Source of all values: a machine-learned model estimating the named method's output, not calculations or measurements. Some random noise has been added.

The surrogate hybrid DFT (HSE06) prediction for the E_b for neutral defects (energy cost of separating the pair) of La on Ge's site next to interstitial Ta in diamond-cubic Ge (Fd-3m) is 2.4 eV.
Method: surrogate hybrid DFT (HSE06); property: pair binding energy (> 0 is attractive) for neutral pair from neutral constituents; structure: the $\mathrm{Pt_{Si}}$-$\mathrm{Ga_{Si}}$ complex in zinc blende Si$_{0.5}$Ge$_{0.5}$ (ordered alloy); value: 0.4 eV.
Question: For Mg on Ge's site next to Zr on Si's site in zinc-blende SiGe (F-43m, an ordered alloy), what is the binding energy (positive if they attract) (between neutral defects) in surrogate hybrid DFT (HSE06)? Answer: 1.7 eV.
The surrogate hybrid DFT (HSE06) value of the binding energy for neutral defects (positive = bound) for Fe on Si's site next to interstitial H in diamond cubic Si (Fd-3m) is 2.56 eV.
For a system consisting of a monovacancy with one Ga and one N substituted in its first shell in Ge, the surrogate hybrid DFT (HSE06) cluster binding energy (isolated neutral vacancy and dopants minus the neutral cluster) is about 2.15 eV.
In surrogate hybrid DFT (HSE06), the binding energy E<sub>b</sub> (positive = bound) for neutral pair from neutral constituents associated with a nearest-neighbor Y<sub>Ge</sub>–Au<sub>i</sub> pair in diamond-cubic germanium (Fd-3m) is 2.8 eV.
[surrogate hybrid DFT (HSE06)] The complex binding energy (neutral defects, energy cost of separating the pair) for a complex of iron at an interstitial site and a substitutional aluminum atom in diamond-cubic Ge is 1.5 eV.
The surrogate hybrid DFT (HSE06) functional places the interstitial-to-cluster binding energy for Pd at an interstitial site bound to the vacancy-centred B3V cluster in diamond-cubic Ge (Fd-3m) (remark: all defects neutral) at 3.3 eV.
The surrogate hybrid DFT (HSE06) number for the binding energy Eb (positive if bound) for neutral defects of Na on Ge's site next to Nb on Ge's site in diamond-cubic Ge (Fd-3m) is about 2.69 eV.
If you need the interstitial binding energy (relative to the existing neutral cluster and a distant neutral interstitial, positive if bound) for an interstitial B atom held at a vacancy decorated with one Sb on adjacent substitutional sites in diamond cubic elemental silicon, surrogate hybrid DFT (HSE06) gives 6.6 eV.
